Estimates, from a fitted model

# ML-estimated band gap [eV]; ML-estimated Debye temperature [K]; ML-estimated static dielectric constant ε_s
Li2Te4SnMn = 1.0 170 11
PbTe0.45Se0.35O0.006S0.194 = 0.34 170 300
AgIn0.96Li0.04P2Se6 = 1.7 180 13
K4Eu4Ga6Sb4O17 = 1.8 300 12
Eu3PS4N = 1.7 260 12
Tl2CdGeS4 = 2.3 170 21
InN0.9Sb0.1 = 0.59 350 15
GaAs0.96Bi0.04 (F-43m, #216) = 1.1 330 14
HoFe0.35Ru0.65Se3 = 0.35 230 19
Lu0.2Yb0.8VO4 = 3.7 420 12
CsMg4P3 = 2.0 340 12
antimony(V) bromide = 2.2 110 6.0
Mg6Mn3BN7 = 2.2 560 14
GaTlTeO = 1.3 160 26
Sn0.35Ge0.65Se = 1.0 200 27
Pd0.01Co0.99Cl2 = 3.8 210 5.2
Cd4Ge0.8Sn0.2S6Co0.005 = 2.4 220 10
Li0.8Zn0.2Ge1.63Ga0.37N3 = 3.6 620 9
RuSi0.9Ge0.1 = 0.33 490 47
Ba0.98Ca0.02H2 = 3.6 250 10
Cu2CdGeS2.51Se1.49 = 1.8 270 11
SiBeO3 = 8.7 850 5.6
Sn3Os2 = 0.08 280 38
Cs2PbI6 = 1.7 96 10